formula	symmetry	functional	result
Mg2LaSbO6	C2	ML-HSE06 hybrid DFT	electronic permittivity 3.47
Zn4OF6	P212121	ML-r2SCAN meta-GGA	electronic permittivity 2.73
Zr$_{14}$Ti$_{8}$Pb$_{3}$O$_{48}$	Cmm2	ML-r2SCANh	electronic permittivity 5.12
Ca$_{9}$Cd$_{7}$As$_{2}$Rh$_{14}$Se$_{34}$	P$\bar{1}$	ML-HSE06 hybrid DFT	electronic permittivity 10.6
BaSnNbN$_{3}$	P2$_{1}$2$_{1}$2$_{1}$	ML-HSE06 hybrid DFT	electronic permittivity 6.58
BaZrPHO$_{6}$F$_{5}$	P$\bar{1}$	ML-r2SCAN meta-GGA	electronic permittivity by r2SCAN 2.41
1:2 ordered perovskite barium magnesium tantalate	-	ML-HSE06 hybrid DFT	electronic permittivity 4.05
ZnIn$_{2}$Ag$_{3}$SbF$_{12}$	C222	ML-HSE06 hybrid DFT	electronic permittivity 2.88